A fitted model's guesses

| compound | method | remark | DC dielectric constant |
|---|---|---|---|
| amorphous Ni63B29P8 oxide | ML-r²SCAN | a learned potential made the glass | 8.4 |
| amorphous Ti90Ir10 oxide | ML-r²SCAN | a learned potential made the glass | 31.0 |